Estimates, from a fitted model

Columns: ML-estimated formation enthalpy [eV per atom]; ML-estimated thermal conductivity κ [W/(m K)]
SrCe0.9Y0.1O2.975 = -3.53 3.13
FeBrO = -1.25 6.9
EuBr2 (europium(II) bromide) = -2.38 1.02
Na3LaP2O8 = -2.90 1.75
Rh3Ru = 0.00 118
Ge0.94Pb0.06 = 0.03 6.8
Na4O6 (P1, triclinic) = -1.07 2.90
La5Ru2 = -0.27 0.73
Sr3SnO5 = -2.83 2.23
LaCo0.5Fe0.5O2.992 = -2.73 4.03
Mg3In2 = -0.13 48.8
Hf0.15Zr0.85N0.935 = -1.93 61
Al2FeRh = -0.68 37.0
HfFe = -0.29 57
Fe3Si2O7 = -2.30 3.28
HfAl0.9Zn2.1 = -0.40 45.9